Calculated results with some random noise added

A complex of a zirconium-for-gallium substitution and interstitial oxygen in beta-Ga2O3 was studied in approximate HSE06, where its association energy for (Zr_Ga–O_i)^{-1} formed from Zr_Ga^{+1} + O_i^{-2} (positive = bound) equals 2.32 eV.

Within approximate HSE06, Ga on Al's site next to Zn on Al's site in alpha-Al2O3 in R-3c is found to have a (−1/0) CTL above the VBM of 0.64 eV.

A complex of a chlorine-for-oxygen substitution and a hafnium-for-zirconium substitution in m-ZrO2 was studied in approximate HSE06 (remark: Cl_O–Hf_Zr(+3) has rearranged away from the named sites; the host may rearrange around Cl_O–Hf_Zr(+3); the host may rearrange around Cl_O(+3)), where its association energy for (Cl_O–Hf_Zr)^{+3} formed from Cl_O^{+3} + Hf_Zr^{0} (positive = bound) equals -0.28 eV.

As on Si's site next to C on Si's site in alpha-quartz SiO2 in P3221 was studied in approximate HSE06 (remark: the host may rearrange around As_Si–C_Si(-1)), where its association energy for (As_Si–C_Si)^{-1} formed from As_Si^{-1} + C_Si^{0} (positive = bound) equals 1.08 eV.

Within approximate HSE06, Ga on Si's site next to Ga on Si's site in diamond cubic Si in Fd-3m is found to have a (−2/−1) CTL above the VBM of 1.27 eV.

A complex of a rhenium-for-tungsten substitution and a vacant tungsten site in 2H-WSe2 was studied in approximate HSE06 (remark: at or just beyond a band edge in HSE06), where its (0/+1) CTL above the VBM equals -0.04 eV.

A complex of interstitial oxygen and interstitial oxygen in C-type Y2O3 was studied in approximate HSE06 (remark: O_i–O_i(-4) is lower with its parts further apart), where its (−4/−2) CTL below the CBM equals 3.09 eV.

Ti on Si's site next to interstitial O in 4H-SiC in P63mc was studied in approximate HSE06, where its association energy for Fermi level at the valence band maximum (positive = bound) equals 0.62 eV.

Within approximate HSE06, La on Zr's site next to W on Hf's site in HfZrO4 in Pc (an ordered alloy) (remark: some electrons of La_Zr–W_Hf(-5) may be the host's own; La_Zr–W_Hf(-5) may not be converged; some electrons of W_Hf(-4) may be the host's own) is found to have an association energy for (La_Zr–W_Hf)^{-5} formed from La_Zr^{-1} + W_Hf^{-4} (positive = bound) of -0.15 eV.

Within approximate HSE06, a complex of a boron-for-silicon substitution and a phosphorus-for-silicon substitution in zircon-type HfSiO4 is found to have a (0/+1) CTL above the VBM of 0.98 eV.

B on Al's site next to Si on Al's site in wurtzite AlN in P63mc was studied in approximate HSE06, where its (−1/0) CTL above the VBM equals 5.33 eV.

Within approximate r2SCAN, H_i diffusion in monoclinic HfO2 in P2_1/c, #14 (monoclinic, -1 charge state) (remark: The r2SCAN search in the smaller supercell gave a path whose top lies 0.5 eV above this path's highest saddle in that same cell) is found to have a migration barrier within the (1 0 0) plane of 1.82 eV.

Within approximate r2SCAN, Ca_i diffusion in cubic In2O3 in Ia-3, #206 (bixbyite, +2 charge state) is found to have a 3D migration barrier of 1.11 eV.

A complex of a magnesium-for-boron substitution and an oxygen-for-nitrogen substitution in h-BN was studied in approximate HSE06, where its (−1/0) CTL above the VBM equals 5.32 eV.

F migration by the interstitial mechanism in Sc2O3 in Ia-3 (bixbyite, charge -1) was studied in approximate HSE06, where its 3D migration barrier equals 1.87 eV.

Within approximate HSE06, a complex of a carbon-for-nitrogen substitution and an indium-for-gallium substitution in wurtzite GaN is found to have an association energy for Fermi level at the conduction band minimum (positive = bound) of -0.23 eV.

Within approximate HSE06, a complex of a substitutional sulfur impurity and interstitial carbon in cubic C in Fd-3m, #227 (remark: the host may rearrange around S_C–C_i(-1)) is found to have an association energy for (S_C–C_i)^{-1} formed from S_C^{0} + C_i^{-1} (positive = bound) of 5.96 eV.

Mg on Zn's site next to a vacancy of In in InGaZnO4 in P2/m (an ordered alloy) was studied in approximate HSE06 (remark: the host may rearrange around Mg_Zn–v_In(0); Mg_Zn–v_In can rearrange into a lower defect; the host may rearrange around v_In(0)), where its association energy for (Mg_Zn–Va_In)^{0} formed from Mg_Zn^{0} + Va_In^{0} (positive = bound) equals 0.14 eV.

N on O's site next to a vacancy of O in ZrSiO4 in I41/amd was studied in approximate HSE06, where its (+2/+3) CTL above the VBM equals 1.02 eV.

A complex of an aluminum-for-zinc substitution and a vacant selenium site in zincblende ZnSe in F-43m, #216 was studied in approximate HSE06 (remark: the host may rearrange around Al_Zn–v_Se(-1)), where its (−1/+1) CTL above the VBM equals 1.77 eV.

Within approximate HSE06, a complex of an aluminum-for-silicon substitution and a magnesium-for-silicon substitution in beta-Si3N4 is found to have an association energy for (Al_Si–Mg_Si)^{-3} formed from Al_Si^{-1} + Mg_Si^{-2} (positive = bound) of -1.51 eV.

A vacancy of Sn next to interstitial H in rutile SnO2 in P42/mnm was studied in approximate HSE06 (remark: the host may rearrange around v_Sn–H_i(0); v_Sn–H_i can rearrange into a lower defect; the host may rearrange around v_Sn(-1); v_Sn can rearrange into a lower defect), where its association energy for (Va_Sn–H_i)^{0} formed from Va_Sn^{-1} + H_i^{+1} (positive = bound) equals 2.39 eV.

A vacancy of N next to interstitial H in Si2N2O in Cmc21 was studied in approximate HSE06 (remark: v_N–H_i can rearrange into a lower defect; v_N can rearrange into a lower defect), where its association energy for (Va_N–H_i)^{-2} formed from Va_N^{-1} + H_i^{-1} (positive = bound) equals 0.53 eV.